Machine-learning estimates for materials that may not exist.

[ML-r²SCAN+rVV10] monolayer ZrS2 on ZrSiTe: unrelaxed work of separation W_sep = 0.26 J/m^2
[ML-r²SCAN+rVV10] 1L-PtS₂ supported on TiC (100): unrelaxed work of separation W_sep = 0.69 J/m^2
[ML-HSE06+SOC] In0.625Al0.375P/In0.3125Ga0.6875P on GaAs(001) (remark: this method failed a lab check): conduction-band edge of the second layer above that of the first layer = -0.04 eV
[ML-r²SCAN] MgB2 on Si(001), with segregated C: interfacial energy per unit area (γ_int) = 1.10 J/m^2